These calculated values have been blurred a little, so none is exact.

The approximate HSE value of the association energy (EF = Ev + Eg/2, energy cost of separating the pair) for the complex formed by a Sc atom occupying a Mg lattice site and a B atom occupying a Mg lattice site (ScMg–BMg) in periclase (MgO) is 0.2 eV.
The association energy (n-type limit, EF = Ec, energy cost of separating the pair) for the complex formed by a Li interstitial defect and a N atom occupying an O lattice site (Li_i–N_O) in baddeleyite-type HfO2 (remark: some electrons of N_O–Li_i(-2) may be the host's own; some electrons of Li_i(-1) may be the host's own), according to approximate HSE, is -0.2 eV.
Note on the complex formed by an O interstitial defect and a Bi substitutional (O_i–Bi_Ge) in diamond-cubic Ge: association energy (EF = Ev + Eg/2, energy cost of separating the pair) with approximate HSE is about -0.2 eV.
If approximate HSE is used for the complex formed by an In atom occupying a Sn lattice site and a F atom occupying an O lattice site (InSn–FO) in alpha-SnO, the resulting association energy (p-type limit, EF = Ev, energy cost of separating the pair) is about 0.49 eV.
Within approximate r²SCAN, the association energy ((Al_Sn-Zn_Sn)^{-2} formed from Al_Sn^{-1} + Zn_Sn^{-1}, energy cost of separating the pair) for the complex formed by a Zn atom occupying a Sn lattice site and an Al atom occupying a Sn lattice site (ZnSn–AlSn) in rutile SnO2 comes to about -0.39 eV.
Q: What is the approximate r²SCAN association energy ((Sc_Hf-Sr_Hf)^{-1} formed from Sc_Hf^{-1} + Sr_Hf^{0}, energy cost of separating the pair) for the complex formed by a Sr atom occupying a Hf lattice site and a Sc atom occupying a Hf lattice site (SrHf–ScHf) in ZrHfO4 (Pc, an ordered alloy)? A: about 0.38 eV.
In this work, the association energy ((N_O-Ti_Ga)^{+2} formed from N_O^{+1} + Ti_Ga^{+1}, energy cost of separating the pair) for N on O's site next to Ti on Ga's site in beta-Ga2O3 (C2/m) at the approximate HSE level is -0.3 eV.
The approximate HSE result for the association energy (Fermi level at the host's own trapped hole's level, energy cost of separating the pair) of Sc on Hf's site next to Ti on Hf's site in monoclinic HfO2 (P21/c) (remark: the host may rearrange around Sc_Hf(+1)) is about -0.25 eV.
If you need the association energy ((Mg_Cu-Zn_Cu)^{+2} formed from Mg_Cu^{+1} + Zn_Cu^{+1}, energy cost of separating the pair) for the complex formed by a Zn atom occupying a Cu lattice site and a Mg atom occupying a Cu lattice site (ZnCu–MgCu) in Cu2O (Pn-3m), approximate HSE gives 0.11 eV.
Our approximate HSE estimate of the association energy ((Al_Hf-Ca_Hf)^{0} formed from Al_Hf^{0} + Ca_Hf^{0}, energy cost of separating the pair) for the complex formed by a Ca atom occupying a Hf lattice site and an Al atom occupying a Hf lattice site (CaHf–AlHf) in monoclinic HfO2 (P21/c) (remark: the host may rearrange around Al_Hf–Ca_Hf(0); the host may rearrange around Ca_Hf(0)) is 1.4 eV.
The association energy ((Ca_Zr-N_O)^{+3} formed from Ca_Zr^{0} + N_O^{+3}, energy cost of separating the pair) that approximate r²SCAN assigns to the complex formed by a N atom occupying an O lattice site and a Ca atom occupying a Zr lattice site (NO–CaZr) in monoclinic ZrO2 (remark: the host may rearrange around Ca_Zr(0); the host may rearrange around N_O(+3)) is about 2.45 eV.
Q: What is the approximate r²SCAN association energy ((Cl_Te-V_Zn)^{-1} formed from Cl_Te^{+1} + V_Zn^{-2}, energy cost of separating the pair) for the complex formed by a vacancy on the Zn sublattice and a Cl atom occupying a Te lattice site (VZn–ClTe) in sphalerite ZnTe? A: about 1.31 eV.
System: the complex formed by a vacancy on the Ti sublattice and a Nb atom occupying a Ti lattice site (VTi–NbTi) in tetragonal TiSrO3 (I4/mcm) (remark: sensitive to the host's soft mode; the perfect host can distort, which the reference lacks; the host may rearrange around Nb_Ti–v_Ti(+1); Nb_Ti–v_Ti can rearrange into a lower defect; the host may rearrange around v_Ti(0); v_Ti can rearrange into a lower defect); functional: approximate HSE; association energy (Fermi level at the host's own trapped hole's level, energy cost of separating the pair): 0.09 eV.
